Properties predicted by machine learning for possibly hypothetical materials (not calculations).

At the ML-DFT (r2SCAN) level, Pt19Ag7In21Ca7Ba14 (space group P4mm) shows a daylight through a 10 nm film of 37.4 %.

At the ML-r2SCAN+rVV10 level, Y5SrS6 (space group C2/m) shows a daylight through a 10 nm film of 84.4 %.

According to ML-DFT (r2SCAN), TaFeSn2 (space group P4/mmm) has a daylight through a 10 nm film of 21.5 %.

According to ML-DFT (r2SCAN), Cu4Al28Ta16Ca7Ba (space group I4/mmm) has a daylight through a 10 nm film of 24.0 %.

According to ML-DFT (r2SCAN), Ba6LaZn3Ga2Pd2 (space group P-42m) has a daylight through a 10 nm film of 36.6 %.

At the ML-DFT (r2SCAN) level, Pt2Cu8Sc2Mg3Sr8 (space group Pmm2) shows a daylight through a 10 nm film of 42.6 %.

According to ML-DFT (r2SCAN), AuRhPdW (space group Cmcm) has a daylight through a 10 nm film of 12.6 %.

According to ML-DFT (r2SCAN), RhBe5 (space group F-43m) has a daylight through a 10 nm film of 28.6 %.

According to ML-DFT (r2SCAN), Pt9SmSi4 (space group I4/mcm) has a daylight through a 10 nm film of 23.7 %.

At the ML-DFT (r2SCAN) level, HgAgSb (space group C2/m) shows a daylight through a 10 nm film of 16.3 %.

According to ML-r2SCAN+rVV10, Au2SbTe3 (space group Immm) has a daylight through a 10 nm film of 16.5 %.

At the ML-DFT (r2SCAN) level, AgPt4B (space group C2/c) shows a daylight through a 10 nm film of 27.6 %.